ML estimates for materials that may not exist.

At the ML-r²SCAN+U level, monoclinic RuMg2Na3O6 (space group #12) shows a mean linear CTE at 300 K of 13.6 ×10⁻⁶ K⁻¹. At the ML-r²SCAN, quasi-harmonic to first order level, hexagonal InZnTi4C2 (space group #187) shows an α_V/3 at 300 K (r2SCAN) of 8.1 ×10⁻⁶ K⁻¹. According to ML-r²SCAN, quasi-harmonic to first order, monoclinic TaAl5N12 (space group #12) has an α_V/3 at 300 K (r2SCAN) of 5.9 ×10⁻⁶ K⁻¹. At the ML-r²SCAN, quasi-harmonic to first order level, monoclinic Np5Sr3Ba2F20 (space group #14) shows an α_V/3 at 300 K (r2SCAN) of 17.8 ×10⁻⁶ K⁻¹. At the ML-r²SCAN, quasi-harmonic to first order level, Sc6Ti2S9 (space group Pnma) shows an α_V/3 at 300 K (r2SCAN) of 11.3 ×10⁻⁶ K⁻¹. According to ML-r²SCAN, quasi-harmonic to first order, CdGe2Pb2O7 (space group Pnma) has an α_V/3 at 300 K (r2SCAN) of 8.8 ×10⁻⁶ K⁻¹. At the ML-r²SCAN level, orthorhombic LuAcO3 (space group #62) shows a mean linear CTE at 300 K of 7.6 ×10⁻⁶ K⁻¹. According to ML-r²SCAN+rVV10, trigonal Ag4Sc3YS8 (space group #164) has a mean linear CTE at 300 K of 14.9 ×10⁻⁶ K⁻¹. At the ML-r²SCAN level, orthorhombic Ac2HPO2 (space group #63) shows a mean linear CTE at 300 K of 10.3 ×10⁻⁶ K⁻¹. According to ML-r²SCAN, quasi-harmonic to first order, Hf4TiZnSnN (space group P-6m2) has an α_V/3 at 300 K (r2SCAN) of 8.1 ×10⁻⁶ K⁻¹. According to ML-r²SCAN, hexagonal PtZn9MnTa4 (space group #194) has a mean linear CTE at 300 K of 11.0 ×10⁻⁶ K⁻¹. At the ML-r²SCAN, quasi-harmonic to first order level, HfGe2 (space group Cmcm) shows an α_V/3 at 300 K (r2SCAN) of 10.4 ×10⁻⁶ K⁻¹.